Estimated by a model fitted to DFT

{"compound": "I4/mcm W5Si3(101) covered by Pnma Co2Si(001)", "method": "ML-predicted r2SCAN+rVV10", "work of separation W_sep [J/m^2]": 4.23}
{"compound": "C2/c BiVO4(010) on P41212 SiO2(001)", "method": "ML-predicted r2SCAN+rVV10", "work of separation W_sep [J/m^2]": 2.36}